# Properties predicted by machine learning

| Compound | Space group | System | Method | Isotopically pure lattice thermal conductivity [W/(m K)] |
|---|---|---|---|---|
| Ba2AlSbTe5 | Cmc2_1 | at a temperature of 300 K | ML-r2SCAN+rVV10 | 0.9 |